Machine-learning estimates, not calculations

Calculations on an O interstitial beside a Sr_Y substitution in cubic Y2O3 in Ia-3 with ML-predicted HSE06 yield a binding energy with pair and constituents neutral of 0.9 eV. Calculations on a complex of Hf replacing an Al atom and Sr on the Al site in w-AlN with estimated HSE06 yield a complex binding energy, Hf_Al(+1) + Sr_Al(-1) → Hf_Al–Sr_Al(0) of 0.64 eV. Calculations on the C_Hf-Lu_Hf complex in monoclinic HfO2 with ML-predicted HSE06 yield a binding energy for all-neutral constituents of 1.08 eV. Calculations on Al substituting for C adjacent to Ag occupying one C site in diamond with surrogate HSE06 yield a binding energy (positive if they attract) (Ag_C(0) + Al_C(-1) → Ag_C–Al_C(-1)) of 3.33 eV. With estimated HSE06, we obtain for a complex of B occupying one Si site and Pd at a site normally held by Si at nearest-neighbour separation in Si-I a stabilization energy of the pair in B_Si(-1) + Pd_Si(+1) → B_Si–Pd_Si(0) of 0.45 eV. With ML-estimated HSE06, we obtain for Fe occupying one Zr site with the W-on-Zr substitution as its nearest neighbour in monoclinic ZrO2 in P21/c (remark: shallow levels aren't counted) a ε(-1/-2) above the valence band maximum of 3.99 eV. With ML-estimated r2SCAN, we obtain for H_int in the +1 charge state in ZnTe in F-43m (zinc-blende) a long-range migration barrier of 0.49 eV. With surrogate HSE06, we obtain for substitutional Cl on the P site next to the C-on-P substitution in zinc-blende GaP in F-43m an energy released by the reaction C_P(-1) + Cl_P(0) → C_P–Cl_P(-1) of 0.22 eV. With surrogate HSE06, we obtain for molybdenum replacing a tungsten atom beside molybdenum at a tungsten site in bulk 2H-WSe2 a binding energy of the neutral pair of -0.16 eV. With ML-predicted HSE06, we obtain for Li on Hf's site next to interstitial C in HfZrO4 in Pc (an ordered alloy) a binding energy (positive if they attract) (Li_Hf(-3) + C_i(+2) → Li_Hf–C_i(-1)) of 2.79 eV. With ML-predicted HSE06, we obtain for the nearest-neighbour configuration of Cu on the Ga sublattice and a single N atom replacing O in monoclinic Ga2O3 a binding energy (positive if they attract) (between neutral defects) of 0.99 eV. Calculations on La on the Al site paired with a Ta_Al substitution in α-Al2O3 with ML-estimated HSE06 yield a charge-neutral pair binding energy of 0.47 eV. Calculations on the 1NN complex of Lu substituting for Ga with B at a site normally held by In in InGaZnO4 in P2/m (an ordered alloy) with ML-estimated HSE06 (remark: shallow levels aren't counted) yield a ε(+2/+1) above the valence band maximum of 0.07 eV. Calculations on interstitial O beside Y replacing a Ca atom in CaF2 in Fm-3m with estimated HSE06 yield a reaction energy gain for Y_Ca(+1) + O_i(-1) → Y_Ca–O_i(0) of 0.72 eV. Calculations on interstitial Re with charge +2 in zinc-blende CdTe with ML-r2SCAN yield a migration enthalpy of 0.99 eV. With estimated HSE06, we obtain for Mn_C + V_C complex carrying total charge +3 in 4H-SiC a migration barrier of 4.76 eV.